Neural-network predictions (not calculations)

- Dy1 Rh2 Sn1 (Fm-3m, no. 225): ML-r²SCAN second-order elastic constant C$_{11}$ 172 GPa
- Bi1 Sn1 Zr6 (Pm-3, no. 200): ML-r²SCAN second-order elastic constant C$_{11}$ 180 GPa
- Ca3 Gd1 Pd10 Sn8 (Immm, no. 71): ML-r²SCAN second-order elastic constant C$_{11}$ 138 GPa
- Ca2 Ge1 O20 Si8 (I422, no. 97): ML-r²SCAN second-order elastic constant C$_{11}$ 183 GPa